Machine-learning estimates, not calculations

Within ML-predicted HSE06, Re on La's site next to interstitial O in hexagonal La2O3 [P-3m1] (remark: shallow levels aren't counted) is found to have a depth of the -2/-3 level below the CBM of 0.62 eV.